formula  space group  case  theory  remark  result
P-3m1 Ti2O(0001) on P-3m1 BaMg2Bi2(0001)  -  -  ML-r²SCAN+rVV10 with HSE06 band edges  this method failed a lab check  electron Schottky barrier 0.09 eV
Ba₂Si₂PdRu₂  Pm  -  ML-GGA-PBEsol  -  bulk modulus B 54 GPa
MgZnSn2As4  I-4  Ru on Mg's site  ML-r²SCAN+rVV10 with HSE06 band edges  further charges may be stable  acceptor level (0/-) above E_v 0.95 eV
MgHf₂Ag intermetallic  P4mm  (001) surface  ML-r2SCAN meta-GGA  -  surface energy γ 1.08 J m-2
magnesium indium sulfide Mg₃In₂S₆  R3  -  ML-r2SCAN meta-GGA  -  static k value 7.7
Sc₂CoAu intermetallic  P4/mmm  (101) surface  ML-r2SCAN meta-GGA  -  vacuum work function 3.43 eV
BaTeO₃F₂  P2₁  -  ML-HSE06 hybrid DFT  -  static k value 10.4
ScGaAl intermetallic  P6₃/mmc  (10-13) surface  ML-GGA-PBEsol  -  vacuum work function 3.85 eV